Surrogate-model predictions

Calculations on hexagonal molybdenum ditelluride (0001)/lead sulfide (111) with estimated r2SCAN+rVV10 yield a work of separation per unit area of 0.27 J/m². With estimated r2SCAN+rVV10, we obtain for cadmium telluride (100)/Y$_6$WO$_{12}$(01-12) a work of separation per unit area of 0.82 J/m². Calculations on BaMoO$_3$(111)/sodium(110) with estimated r2SCAN+rVV10 yield a work of separation per unit area of 0.96 J/m². With estimated r2SCAN+rVV10, we obtain for Nb$_6$C$_5$(11-1)/technetium(10-10) a work of separation per unit area of 4.09 J/m². With estimated r2SCAN+rVV10, we obtain for SmSI(0001)/InGaP$_2$(100) [zincblende (110)] a work of separation per unit area of 0.22 J/m². With estimated r2SCAN+rVV10, we obtain for tellurium(10-10)/xenon(110) a work of separation per unit area of 0.17 J/m². With estimated r2SCAN+rVV10, we obtain for cubic tantalum nitride (100)/Ba$_2$ZnAs$_2$(010) (remark: this method failed a lab check: work of separation) a work of separation per unit area of 0.86 J/m². Calculations on ditungsten boride (101)/Ir$_2$Si(010) with estimated r2SCAN+rVV10 yield a work of separation per unit area of 4.86 J/m². With estimated r2SCAN+rVV10, we obtain for holmium monotelluride (100)/molybdenum(100) a work of separation per unit area of 2.71 J/m². Calculations on PdHg(110)/magnesium chloride (0001) with estimated r2SCAN+rVV10 (remark: this method failed a lab check: work of separation) yield a work of separation per unit area of 0.2 J/m². Calculations on Nb$_5$Ge$_3$(110)/niobium disilicide (10-11) with estimated r2SCAN+rVV10 yield a work of separation per unit area of 3.97 J/m². Calculations on cubic niobium nitride (100)/cesium lead chloride (100) with estimated r2SCAN+rVV10 (remark: this method failed a lab check: work of separation) yield a work of separation per unit area of 0.65 J/m². With estimated r2SCAN+rVV10, we obtain for LiTl(100)/aluminum fluoride (01-12) (remark: this method failed a lab check: work of separation) a work of separation per unit area of 0.86 J/m². With estimated r2SCAN+rVV10, we obtain for zirconium(0001)/zirconium carbide (100) a work of separation per unit area of 3 J/m². Calculations on trigonal silica(01-11)/RbSmO$_2$(0001) with estimated r2SCAN+rVV10 yield a work of separation per unit area of 0.81 J/m². Calculations on I4/mmm K2UO4(001) on P4/nmm BiOI(001) with estimated r2SCAN+rVV10 yield a work of separation per unit area of 0.22 J/m². Calculations on ZrW$_2$(111)/Ti$_5$Al$_2$C$_3$(0001) with estimated r2SCAN+rVV10 yield a work of separation per unit area of 5.61 J/m². Calculations on Fm-3m DyH2(110) on P63/mmc SrIn2P2(0001) with estimated r2SCAN+rVV10 (remark: this method failed a lab check: work of separation) yield a work of separation per unit area of 1.38 J/m². With estimated r2SCAN+rVV10, we obtain for ZnO$_2$H$_2$(001)/SrCaSi(100) a work of separation per unit area of 2.17 J/m². Calculations on titanium monosilicide (001)/potassium chloride (100) with estimated r2SCAN+rVV10 (remark: this method failed a lab check: work of separation) yield a work of separation per unit area of 0.46 J/m². With estimated r2SCAN+rVV10, we obtain for molybdenum disilicide (001)/indium monosulfide (010) (remark: this method failed a lab check: work of separation) a work of separation per unit area of 1.53 J/m². With estimated r2SCAN+rVV10, we obtain for AgMg(110) on S-ended Ti2SC(0001) (211 MAX structure) (remark: this method has passed no lab check, and failed one on pairs that react) an interface separation energy of 1.83 J/m². Calculations on TmIn$_3$(111)/nickel disilicide (111) with estimated r2SCAN+rVV10 yield a work of separation per unit area of 1.97 J/m². With estimated r2SCAN+rVV10, we obtain for osmium(10-10)/HfIr$_3$(100) a work of separation per unit area of 6.43 J/m². Calculations on RbSmS$_2$(10-11)/CaMg$_2$As$_2$(10-11) with estimated r2SCAN+rVV10 yield a work of separation per unit area of 0.69 J/m². Calculations on thorium(111)/copper(111) with estimated r2SCAN+rVV10 yield a work of separation per unit area of 3.03 J/m². With estimated r2SCAN+rVV10, we obtain for the B-terminated aluminium diboride-structured scandium diboride (11−21)–gold(111) interface (remark: this method has passed no lab check, and failed one on pairs that react) an interface separation energy of 2.91 J/m². With estimated r2SCAN+rVV10, we obtain for P63/mcm Hf5Al3N(10-10) on Pnma P2O5(100) (remark: this method failed a lab check: work of separation) a work of separation per unit area of 0.43 J/m². With estimated r2SCAN+rVV10, we obtain for PdCu$_3$(100)/dinickel germanide (101) a work of separation per unit area of 3.37 J/m². With estimated r2SCAN+rVV10, we obtain for strontium nitride bromide (10-11)/samarium oxysulfide (01-11) a work of separation per unit area of 0.79 J/m². Calculations on copper(100)/LaCd(110) with estimated r2SCAN+rVV10 yield a work of separation per unit area of 2.42 J/m². Calculations on P4/mmm FePt(100) on Cmme Pb2OClF(010) with estimated r2SCAN+rVV10 (remark: this method failed a lab check: work of separation) yield a work of separation per unit area of 0.8 J/m².